Estimated by a model fitted to DFT

formula  theory  remark  ideal work of separation [J m-2]
monoclinic Pt3Si(11-1)/tetragonal Ni2B(110)  ML-predicted r2SCAN+rVV10  -  3.87
Sr-terminated SrZrO3(010) (orthorhombic perovskite structure) with an Ag(001) overlayer  ML-predicted r2SCAN+rVV10  this method failed a lab check: a work of adhesion's change between two substrates  0.8
Pd2Si(11−21) (Fe2P structure) with a Re(0001) overlayer  ML-predicted r2SCAN+rVV10  this method has passed no lab check, and failed one on pairs that react  4.16
rhombohedral RbSmO2(0001)/tetragonal ZrO2(001)  ML-predicted r2SCAN+rVV10  -  0.33
K(110) on CaTiO3(100) (orthorhombic perovskite structure)  ML-predicted r2SCAN+rVV10  this method failed a lab check: a work of adhesion's change between two substrates  0.71
D88 Ti5Si3(10-10)/rhombohedral GeTe(11-20)  ML-predicted r2SCAN+rVV10  this method failed a lab check: work of separation  2.58
α-Pt2Si(112)/hexagonal Ta4AlC3(0001)  ML-predicted r2SCAN+rVV10  -  4.38
hexagonal TaSi2(0001)/cubic RuAl(110)  ML-predicted r2SCAN+rVV10  -  4.86
rhombohedral CaCN2(01-12)/cubic C(100)  ML-predicted r2SCAN+rVV10  -  1.24
Im-3m Nb(110) on Pna21 CdP2(100)  ML-predicted r2SCAN+rVV10  this method failed a lab check: work of separation  2.34
C15 MgCu2(111)/cubic Sc3InN(110)  ML-predicted r2SCAN+rVV10  -  2.49
PdCoO2(01−12) (delafossite structure) with a TiN(001) overlayer  ML-predicted r2SCAN+rVV10  this method has passed no lab check, and failed one on pairs that react  1.81
TaN(11-20) (P-62m)/rhombohedral Ca2AsI(10-14)  ML-predicted r2SCAN+rVV10  this method failed a lab check: work of separation  0.99
orthorhombic Ir3Si4(100)/tetragonal AgIn5Se8(001)  ML-predicted r2SCAN+rVV10  this method failed a lab check: work of separation  0.97
α-Pt2Si(112)/NaCl-type LiH(100)  ML-predicted r2SCAN+rVV10  this method failed a lab check: work of separation  1.22
P21/m NbSe3(10-1) on P-421m BaS3(101)  ML-predicted r2SCAN+rVV10  this method failed a lab check: work of separation  0.37
cubic GaN(110)/orthorhombic SrSnO3(001)  ML-predicted r2SCAN+rVV10  -  2.48
Sn(100) on TiSi2(111) (C49 structure)  ML-predicted r2SCAN+rVV10  this method has passed no lab check, and failed one on pairs that react  1.23
Cmcm Fe3Al2Si4(001) on P63/mmc Ti2InN(10-10)  ML-predicted r2SCAN+rVV10  -  2.12
L10 MnPt(101)/tetragonal SnO2(100)  ML-predicted r2SCAN+rVV10  this method failed a lab check: work of separation  1.84
cubic V3Sb(111)/orthorhombic SrGa2Te4(010)  ML-predicted r2SCAN+rVV10  this method failed a lab check: work of separation  1.28
tetragonal TiH2(101)/rhombohedral KPrTe2(0001)  ML-predicted r2SCAN+rVV10  this method failed a lab check: work of separation  0.28
P63/mmc K3P(10-10) on P3121 GeO2(10-10)  ML-predicted r2SCAN+rVV10  -  2.02
trigonal CaMg2Sb2(0001)/tetragonal Th2N2Te(101)  ML-predicted r2SCAN+rVV10  -  0.94
F-43m AlP(111)B on R-3m TlSbTe2(0001)  ML-predicted r2SCAN+rVV10  -  0.3
orthorhombic Pd3Te2(010)/α-Pt2Si(100)  ML-predicted r2SCAN+rVV10  -  2.35
Ta2C(01−12) (anti-CdI2 structure) with a CuZn(110) overlayer  ML-predicted r2SCAN+rVV10  this method has passed no lab check, and failed one on pairs that react  3.43
MgCO3(10−14) (calcite structure) with a Cu3Au(111) overlayer  ML-predicted r2SCAN+rVV10  this method failed a lab check: a work of adhesion's change between two substrates  0.49
rhombohedral CuAlO2(01-12)/γ-Li3PO4(101)  ML-predicted r2SCAN+rVV10  -  0.87
AlB2-type YSi2(11-20)/L12 Ni3Si(100)  ML-predicted r2SCAN+rVV10  -  3.83
orthorhombic CaAg(001)/hexagonal K3As(0001)  ML-predicted r2SCAN+rVV10  this method failed a lab check: work of separation  0.61
antiperovskite Ti3AlC(100)/TaN(11-20) (P-62m)  ML-predicted r2SCAN+rVV10  -  3.95